Estimated by a model fitted to DFT

{"compound": "HgIn(10-14) (R-3m) covered by Ru(0001) (P63/mmc)", "method": "ML-estimated r2SCAN+rVV10", "work of separation [J/m²]": 2.6}
{"compound": "TiAlN2(001) (P4/mmm) [rock salt (100)] covered by ErMg(110) (Pm-3m)", "method": "ML-estimated r2SCAN+rVV10", "work of separation [J/m²]": 2.3}
{"compound": "ZrSi2(010) (Cmcm) covered by NdPt2(110) (Fd-3m)", "method": "ML-estimated r2SCAN+rVV10", "work of separation [J/m²]": 3.8}
{"compound": "Bi4Te3(10-11) (R-3m) covered by Cu(111) (Fm-3m)", "method": "ML-estimated r2SCAN+rVV10", "remark": "this method failed a lab check: work of separation", "work of separation [J/m²]": 1.6}